Surrogate-model predictions

| Compound | Functional | Remark | Work of separation [J/m²] |
|---|---|---|---|
| Zn(0001) on Li2O(111) (antifluorite structure) | ML-r²SCAN+rVV10 | this method failed a lab check: a work of adhesion's change between two substrates | 0.5 |
| P63/mmc PtSb(10-10) on R-3c LaAlO3(01-12) | ML-r²SCAN+rVV10 | this method failed a lab check: work of separation | 1 |
| P-6m2 MoP(0001) on Pnma K2SO4(100) | ML-r²SCAN+rVV10 | this method failed a lab check: work of separation | 0.3 |
| Cmcm ZrSi2(010) on Im-3m K(100) | ML-r²SCAN+rVV10 | - | 1.3 |
| Nb3Si2(110) (P4/mbm)/W2C(010) (Pbcn) interface | ML-r²SCAN+rVV10 | - | 5.1 |
| LaCu2(10-11) (P6/mmm)/Ba2PbO4(001) (I4/mmm) interface | ML-r²SCAN+rVV10 | this method failed a lab check: work of separation | 2.1 |
| I4/mmm TaNi2(110) on P6/mmm SrAg5(0001) | ML-r²SCAN+rVV10 | - | 2.6 |
| LaCuOSe(100) (P4/nmm)/PbS(100) (Fm-3m) interface | ML-r²SCAN+rVV10 | - | 0.7 |